1. SrHf0.75Ti0.25O3/Ba0.5Pb0.5ZrO3 grown on SrHfO3(001): an ML model of a dielectric-dependent hybrid with spin–orbit coupling (remark: this method failed a lab check) CBM of Ba0.5Pb0.5ZrO3 relative to SrHf0.75Ti0.25O3 0.21 eV